Machine-learning estimates:

- Cmce Ga (111)/R-3m BaTiF6 (11-20) interface: ML-r²SCAN+rVV10 (remark: this method failed a lab check) work of separation (WoS) 0.28 J m-2